ML-r2SCAN gives the (111) surface of Tl2Mo9S11 (Fmmm) a work function of 4.87 eV.

ML-r²SCAN+rVV10 gives ordered Sn0.5Si0.5Se2 (#50) a shear modulus of elasticity of 12.6 GPa.

ML-r2SCAN gives Ti5Ge10OsO32 (Cm) an electronic dielectric constant of 5.28.

ML-r2SCAN gives the (201) surface of HfTi2N4 (Cmcm) a work function of 5.23 eV.

an ML model of the study of adsorption in HSE06 (starting from r²SCAN's structures) predicts that the (001) surface of VO(AsO4) (#85) has a HSE06 ΔE_ads(S) of 1.55 eV.

ML-r2SCAN gives Na3AsS4 (Pmn21) a shear modulus of elasticity of 7.4 GPa.

ML-r²SCAN and r²SCAN+rVV10 gives La7ErCd8Sb8S8 (#160) an electronic dielectric constant of 10.8.

ML-HSE06 with spin–orbit coupling gives the Ge1−xSnx (x = 0.03125)–Ge1−xSnx (x = 0.125) heterointerface grown on ZnS0.4Te0.6(110) (remark: this method failed a lab check) a valence band offset Ev(Ge0.96875Sn0.03125) − Ev(Ge0.875Sn0.125) of -0.04 eV.

ML-r2SCAN predicts that Sc3Ni2CuRu3 (#189) has an incompressibility of 166 GPa.

ML-r²SCAN+rVV10 predicts that amorphous S-As-Sb (23 at.% As and 13 at.% Sb, balance S) (remark: a learned potential made the glass) has a Young's modulus of 15.8 GPa.

ML-r2SCAN predicts that AlN(0001) contacted by YSe has an interface energy of 1.24 J/m^2.

ML-r2SCAN gives amorphous silicon yttrium titanium oxide (Si0.81Y0.12Ti0.07O1.94) (remark: a learned potential made the glass) a predicted band gap (tail states included) of 3.71 eV.

ML-r²SCAN+rVV10 gives Ag(111) on RuO2(100) (rutile structure) (remark: this method failed a lab check) a work of separation of 1.25 J/m^2.

ML-r2SCAN predicts that a crystalline La3Cd gate electrode on amorphous ZrO2, with 7 O/nm² at the interface (remark: a learned potential made the glass) has an unrelaxed Wad of 3.97 J/m^2.

ML-r²SCAN+rVV10 gives bilayer PS (remark: this method failed a lab check) a work of separation of 0.239 J/m^2.

ML-r²SCAN+rVV10 predicts that the (01-111) surface of Ca2N (#166) has a surface energy σ of 0.74 J/m^2.

ML-HSE06 gives the point defect Mg_Sc in SrSc2S4 (#62) (remark: further charges may be stable) a transition level ε(-/0) measured from the VBM of 0.08 eV.

an ML model of the study of a defect (r²SCAN, against HSE06's band edges) gives the point defect F_i in ordered In0.5Al0.5N (#156) (remark: further charges may be stable) a defect formation energy for a midgap Fermi level, minimized over the allowed atomic chemical potentials of 2.76 eV.

ML-r2SCAN predicts that the Al_Te + Te_Al antisite pair in CaAl2P2Te (#160) (charge: 0) has a total energy change on exchanging the positions of two nearby atoms of 4.15 eV.

ML-r2SCAN predicts that YRhGa4V2 (#123) has an incompressibility of 111 GPa.

ML-r2SCAN gives a crystalline MoZrC2 gate electrode on amorphous ZrO2 (remark: a learned potential made the glass; this method failed a lab check) a WF_eff of 4.03 eV.

ML-DD-RSH-CAM gives interstitial H in CuAlO2 (R-3m) (remark: further charges may be stable) a transition level ε(0/+) measured from the VBM of 1.12 eV.

ML-r2SCAN predicts that amorphous tin titanium indium oxide (Ti/(Sn+Ti+In) = 0.15, In/(Sn+Ti+In) = 0.1) (remark: a learned potential made the glass) has a static dielectric constant of 15.9.

ML-r2SCAN predicts that the (11-20) surface of YMgCu2 (#194) has a work function of 3.65 eV.